Estimates, from a fitted model

ML-estimated modulus of compression [GPa]
Hf6NiBi2 intermetallic [P-62m] 120
GaNiRh intermetallic [Fm-3m] 190
La0.9Pr0.1Bi 56
ZnCu2Ga intermetallic 110
ZrSnS 110
Ca0.96Sr0.04CO3 [Pnma] 69
Ba6O11P2 79
Mg2Nb intermetallic 77
tantalum tungsten boride (Ta0.03W0.97B) 370
Ca3TeO6 130
F2 4.0
lanthanum titanium oxide (La5Ti2O2) 66
P6Se 21
NiGeO3 200
Ir0.96Pt0.04 intermetallic [Fm-3m] 350
Ga5HO8 170
Fe2EuO4 [Fd-3m] 140
Ho2Tl 60
NaPSi2O6 58
KVZnO4 37
Cr0.98Ru0.02HO2 170
FeAsS3 33
Ba4PdCd intermetallic 19
CuFePC8O8 30
Ni2Mo3C0.8N0.2 320
BaV2Bi2 43
Pr2Si8Ga3Pt6 160
K4DyNi2H11 25
K4Ni7Nb6O24 100
Pr9Ta2Nb4Sn6 intermetallic 75
Rb2Si4S9 20
YMgIn intermetallic 59